ML estimates for materials that may not exist:

Within ML-r²SCAN, a dilute Fe dopant in tin (space group #141) is found to have a solution energy referenced to the solute's elemental chemical potential of 1.4 eV.
Within ML-r²SCAN, largely disordered Pb3Ti deposited on Al2O3 (remark: a learned potential made the glass) is found to have an unrelaxed interfacial separation energy per unit area of 0.7 J m-2.
As2SeO2 (space group #12) was studied in ML-r2SCAN+rVV10, where its shear modulus G equals 17 GPa.
Y2PdRu2 (space group #12) was studied in ML-r²SCAN, where its bare plasma frequency ωpl equals 2.8 eV.
non-crystalline Ti0.52Sc0.36Zn0.12O1.7 was studied in ML-r2SCAN with HSE06's shift (remark: a learned potential made the glass; this method failed a lab check), where its predicted Tauc band gap equals 4.2 eV.
phosphorene monolayer/PtTe2 was studied in ML-r2SCAN+rVV10 with HSE06 band edges (remark: this method failed a lab check), where its n-type Schottky barrier height equals 0.5 eV.
tetragonal Bi2O2Se(101) deposited on orthorhombic Ta3N5(001) was studied in ML-r2SCAN+rVV10 with HSE06 band edges, where its valence-band edge of the film above that of the substrate equals -0.1 eV.
the junction between β-(InxGa1−x)2O3 (x = 0.125) and β-Al1.25In0.25Ga0.5O3, coherently strained to (010)-oriented β-Al1.5In0.5O3 was studied in an ML model of a dielectric-dependent hybrid + spin-orbit coupling (remark: this method failed a lab check), where its valence-band edge of the first layer above that of the second layer equals 0.1 eV.
The (221) surface of BaYGa3O7 (space group Cmm2) was studied in ML-r²SCAN, where its specific surface energy equals 1.2 J m-2.
Within ML-r2SCAN on a learned potential's paths, gallium vacancy migration in CaScGa3Pt3 (space group #12) (path: the easiest) is found to have a barrier height for migration of 1.2 eV.
The (001) surface of MgCd2Cl6 (space group #12) was studied in ML-r2SCAN+rVV10, where its specific surface energy equals 0.1 J m-2.
Within ML-HSE06 + spin-orbit coupling, the junction between GaAs1−xSbx (x = 0.875) and InxAl1−xAs (x = 0.5625), coherently strained to (001)-oriented AlAs (remark: this method failed a lab check) is found to have a valence-band edge of the first layer above that of the second layer of 1.1 eV.
Within ML-r2SCAN+rVV10, CeThN2F2 (space group I-4) is found to have a formation energy per atom of -3.0 eV/atom.
Lu7ScTa8O32 (space group #5) was studied in ML-r2SCANh, where its formation energy per atom equals -3.6 eV/atom.
Within ML-r2SCAN with HSE06 band edges, Sr on Li's site in Li4Y3SbS8 (space group R-3m) (remark: further charges may be stable) is found to have a (+/0) level relative to the valence band maximum of 2.2 eV.
CaCo2SiP (space group #107) was studied in ML-r²SCAN, where its bulk modulus B equals 116 GPa.
The (109) surface of Sr2RhN2 (space group #139) was studied in ML-r²SCAN, where its specific surface energy equals 0.7 J m-2.
the Pd3S4 bilayer was studied in ML-r2SCAN+rVV10 (remark: this method failed a lab check), where its W_sep equals 0.49 J m-2.
the junction between In0.125Ga0.875As0.8125P0.1875 and AlAs1−xSbx (x = 0.4375), coherently strained to (110)-oriented In0.269Ga0.731As was studied in ML-HSE06 + spin-orbit coupling (remark: this method failed a lab check), where its conduction-band edge of the second layer above that of the first layer equals 0.4 eV.
Within ML-r²SCAN, non-crystalline La0.92Ca0.08O1.46 (remark: a learned potential made the glass) is found to have a static dielectric constant ε0 of 26.
Within ML-r²SCAN, La2Ir4SnGe3 (space group P-4m2) is found to have a shear modulus G of 52 GPa.
Within ML-PBEsol, Ru2MoGe (space group #123) is found to have an electron-phonon resistivity at 300 K of 15 uOhm cm.
Within ML-HSE06 + spin-orbit coupling, the junction between ZnxCd1−xSe (x = 0.375) and MgS0.3125Se0.4375Te0.25, coherently strained to (001)-oriented GaSb (remark: this method failed a lab check) is found to have a conduction-band edge of the second layer above that of the first layer of 1.1 eV.
The (0001) surface of Li6V12Cu2B32Br (space group #166) was studied in ML-r²SCAN, where its E_vac − EF equals 4.2 eV.